Machine-learning estimates, not calculations

surrogate r²SCAN+rVV10 run on Ni(111) on NbB(111) (CrB structure) (remark: this method has passed no lab check, and failed one on pairs that react) finished: work of separation = 4.63 J/m^2
surrogate r²SCAN+rVV10 run on Fd-3m LaRh2(111) on R-3c RhF3(01-12) (remark: this method failed a lab check: work of separation) finished: work of separation = 3.29 J/m^2
surrogate r²SCAN+rVV10 run on P213 RuGe(100) on P2/c YTaO4(11-1) finished: work of separation = 0.98 J/m^2
surrogate r²SCAN+rVV10 run on orthorhombic SrSn (111)/tetragonal Hf2Ge (101) stack finished: work of separation = 1.59 J/m^2
surrogate r²SCAN+rVV10 run on CoAl(110) on RuO2(101) (rutile structure) (remark: this method has passed no lab check, and failed one on pairs that react) finished: work of separation = 3.17 J/m^2
surrogate r²SCAN+rVV10 run on Ga(010) on Ta-ended TaN(0001) (tungsten carbide structure) (remark: this method has passed no lab check, and failed one on pairs that react) finished: work of separation = 4.02 J/m^2
surrogate r²SCAN+rVV10 run on P63/mmc Hf(0001) on P63/mmc La(0001) finished: work of separation = 2.5 J/m^2
surrogate r²SCAN+rVV10 run on hexagonal CdS (11-20)/hexagonal CuI (10-10) stack finished: work of separation = 0.3 J/m^2
surrogate r²SCAN+rVV10 run on cubic MgPd (111)/cubic Ge (111) stack (remark: this method failed a lab check: work of separation) finished: work of separation = 2.25 J/m^2
surrogate r²SCAN+rVV10 run on cubic LaMg3 (111)/monoclinic TaAs2 (10-1) stack finished: work of separation = 2.54 J/m^2
surrogate r²SCAN+rVV10 run on cubic PbSe (100)/cubic KMgF3 (100) stack finished: work of separation = 0.37 J/m^2
surrogate r²SCAN+rVV10 run on hexagonal Ti2AlC (0001)/rhombohedral Ti2O3 (0001) stack finished: work of separation = 3.38 J/m^2